Machine-learning estimates for real and hypothetical materials (not simulated directly)

ML-r2SCAN with HSE06's shift run on amorphous Ta2O5–Y2O3 (80 mol% Ta2O5, 20 mol% Y2O3) (remark: a learned potential made the glass; this method failed a lab check) finished: estimated Tauc optical gap = 4.74 eV
ML-r2SCAN with HSE06's shift run on glassy SiAlOxNy (Si:Al = 81:19, O:N = 92:8) (remark: a learned potential made the glass; this method failed a lab check) finished: estimated Tauc optical gap = 6.46 eV
ML-r2SCAN with HSE06's shift run on amorphous Bi62Nb25Se13 oxide (remark: a learned potential made the glass; this method failed a lab check) finished: estimated Tauc optical gap = 3.64 eV
ML-r2SCAN with HSE06's shift run on amorphous Hf42Al27Sr20Zr11 oxynitride with 22% N (remark: a learned potential made the glass; this method failed a lab check) finished: estimated Tauc optical gap = 4.00 eV
ML-r2SCAN with HSE06's shift run on amorphous In14Ge14Si36Te36 (at.%) (remark: a learned potential made the glass; this method failed a lab check) finished: estimated Tauc optical gap = 0.58 eV
ML-r2SCAN with HSE06's shift run on amorphous HfO2–La2O3–Y2O3 (80.2 mol% HfO2, 15 mol% La2O3, 4.8 mol% Y2O3) (remark: a learned potential made the glass; this method failed a lab check) finished: estimated Tauc optical gap = 5.50 eV
ML-r2SCAN with HSE06's shift run on amorphous TeO2–Nb2O5 (67.5 mol% TeO2, 32.5 mol% Nb2O5) (remark: a learned potential made the glass; this method failed a lab check) finished: estimated Tauc optical gap = 3.67 eV
ML-r2SCAN with HSE06's shift run on amorphous Al57Fe43 oxynitride with 40% N (remark: a learned potential made the glass; this method failed a lab check) finished: estimated Tauc optical gap = 3.50 eV
ML-r2SCAN with HSE06's shift run on amorphous Ga23S77 (at.%) (remark: a learned potential made the glass; this method failed a lab check) finished: estimated Tauc optical gap = 2.07 eV
ML-r2SCAN with HSE06's shift run on amorphous Hf0.79Ti0.21O1.63N0.24 (remark: a learned potential made the glass; this method failed a lab check) finished: estimated Tauc optical gap = 3.68 eV
ML-r2SCAN with HSE06's shift run on amorphous Ge11As8Sb15S66 (at.%) (remark: a learned potential made the glass; this method failed a lab check) finished: estimated Tauc optical gap = 2.22 eV
ML-r2SCAN with HSE06's shift run on amorphous Si0.84Ta0.16O0.73N0.9 (remark: a learned potential made the glass; this method failed a lab check) finished: estimated Tauc optical gap = 3.68 eV
ML-r2SCAN with HSE06's shift run on amorphous Ga9Si68Te6Se17 (at.%) (remark: a learned potential made the glass; this method failed a lab check) finished: estimated Tauc optical gap = 1.21 eV
ML-r2SCAN with HSE06's shift run on amorphous Cu oxynitride with 7% N (remark: a learned potential made the glass; this method failed a lab check) finished: estimated Tauc optical gap = 2.99 eV
ML-r2SCAN with HSE06's shift run on amorphous Si0.52Y0.38Ca0.1O1.54N0.12 (remark: a learned potential made the glass; this method failed a lab check) finished: estimated Tauc optical gap = 5.60 eV
ML-r2SCAN with HSE06's shift run on amorphous TeO2–Al2O3–Nb2O5 (88.3 mol% TeO2, 6.1 mol% Al2O3, 5.6 mol% Nb2O5) (remark: a learned potential made the glass; this method failed a lab check) finished: estimated Tauc optical gap = 3.63 eV